ScMgCu3Se4 [#215] by ML-r²SCAN → electronic dielectric constant 6.9